Rough figures, taken from calculations and perturbed at random.

Using approximate r2SCAN+rVV10 with HSE06 band edges, we find that the VBM of SiSe2 relative to NdOCl for a film of SiSe2(110) (Ibam) on NdOCl(001) (P4/nmm) (remark: 4f levels left out) is about 0.53 eV.
With exchange and correlation described by approximate hybrid DFT (HSE06), the ΔE_seg (bulk Ge → interface) for C_Ge at the GaAs/Ge(001) heterointerface (at a coverage of 1.55 × 10¹⁴ atoms cm⁻²) is -0.3 eV.
The approximate hybrid DFT (HSE06) prediction for the segregation energy from bulk Si0.25Ge0.75 of Pb in place of Ge or Si at the interface of Ge on Si0.25Ge0.75(001) (1.59×10¹⁴ per cm²) (remark: the alloy is an ordered stand-in) is about -0.09 eV.
Method: approximate DFT (r2SCAN); property: solute–vacancy pair binding energy (negative = repulsive); structure: Sn migration by the vacancy mechanism in Mo (Im-3m, bcc, on Mo's site, paired with a vacancy of Mo); value: about 0.73 eV.
With approximate DFT (r2SCAN), the work per unit area to separate the interface without relaxation for a crystalline NbC/a-HfO2 gate stack, interfacial oxygen 7 nm⁻² (remark: a learned potential made the glass) is about 3.2 J m⁻².
